Properties predicted by machine learning for known or invented materials

Crystal  Space group  Theory  Bulk over shear modulus
Sr25In4Ga6Sn5  Cmmm  ML-r²SCAN  1.48